Estimates from a network trained on simulations for real and hypothetical materials (not simulated directly).

When NaPrTiO4 (C2221) is calculated with ML-r2SCAN meta-GGA, the hole mass is 3.4 m_e.
When Sr3Ca3MgHg2P6 (#2) is calculated with ML-r²SCAN+rVV10, the hole mass is 0.54 m_e.
When CaY2BeO5 (#14) is calculated with ML-r2SCAN meta-GGA, the hole mass is 2.08 m_e.
When Tb2GaCu4SbTe7 (#60) is calculated with ML-r²SCAN+rVV10, the hole mass is 0.50 m_e.
When LaSnZr2O7 (#2) is calculated with ML-r²SCAN+U, the hole mass is 4.6 m_e.
When Ba5O4S (#71) is calculated with ML-r²SCAN+rVV10, the hole mass is 1.06 m_e.
When C7H9N3O4 (#2) is calculated with ML-r²SCAN+rVV10, the hole mass is 9.1 m_e.
We ran ML-r²SCAN+U on Ca2CoTaO6 (#12) and found that its hole mass is 4.4 m_e.
When Li3MnO2F2 (#9) is calculated with ML-r2SCAN meta-GGA, the hole mass is 10.2 m_e.
We ran ML-r2SCAN meta-GGA on Ba6LiMgSn3H6Rh (#216) and found that its hole mass is 1.04 m_e.
When K5In2As3Br20 (#15) is calculated with ML-r²SCAN+rVV10, the hole mass is 4.6 m_e.
When Li22H22C13N13O8 (P-1) is calculated with ML-r²SCAN+rVV10, the hole mass is 13.9 m_e.
When C9H7ClO2 (#14) is calculated with ML-r²SCAN+U+rVV10, the hole mass is 7.2 m_e.
When NaCdAlF6 (P-31c) is calculated with ML-r2SCAN meta-GGA, the hole mass is 12.6 m_e.
When Cd(SH)Cl (#186) is calculated with ML-r²SCAN+rVV10, averaged at 300 K, the mean hole mass is 1.94 mₑ.
We ran ML-r2SCAN meta-GGA on K2SiO2(NH2)2 (#173) and found that its hole mass is 7.9 m_e.
We ran ML-r2SCAN meta-GGA on Ag8Bi7NbF32 (#139) and found that its hole mass is 19.2 m_e.
We ran ML-r2SCAN meta-GGA on Li2Al(OH)4Cl (P4/nmm) and found that its hole mass is 6.1 m_e.
When C3H13Cl2N3OPt (#2) is calculated with ML-r²SCAN+rVV10, the hole mass is 7.7 m_e.
We ran ML-r²SCAN+rVV10 on K2ZrBr2F4 (#12) and found that its hole mass is 2.93 m_e.
When Ag5CrF8 (Cmmm) is calculated with ML-r²SCAN+U, the hole mass is 4.8 m_e.
We ran ML-HSE06 with spin-orbit coupling where it matters, averaged at 300 K, over all directions on Ga7B2Pb2S12 (#84) and found that its mean hole mass in HSE06 is 2.50 mₑ.
When Na3Pa2NpN6 (C2/m) is calculated with ML-r2SCAN meta-GGA, the hole mass is 9.9 m_e.
When CsMo2Se8Br4 (#1) is calculated with ML-r²SCAN+rVV10, the hole mass is 6.3 m_e.
When AgIn2AsSe2 (#8) is calculated with ML-r²SCAN+rVV10, the hole mass is 0.52 m_e.
We ran ML-r²SCAN+U on Li3BiNi2O6 (Fddd) and found that its hole mass is 3.9 m_e.
We ran ML-r2SCAN meta-GGA on V6Mo4W2O33 (#11) and found that its hole mass is 4.5 m_e.
When Cs3Ba2PaS6 (#2) is calculated with ML-r²SCAN+rVV10, the hole mass is 3.9 m_e.
We ran ML-r2SCAN meta-GGA on SrBOAs (#14) and found that its hole mass is 0.64 m_e.
When Cs3KCo2P2 (Pm) is calculated with ML-r²SCAN+rVV10, the hole mass is 3.6 m_e.
When Nb10Si2Ge3O35 (#2) is calculated with ML-r²SCAN+rVV10, the hole mass is 6.3 m_e.
When RbNb2PdO7 (R-3) is calculated with ML-r2SCAN meta-GGA, the hole mass is 6.8 m_e.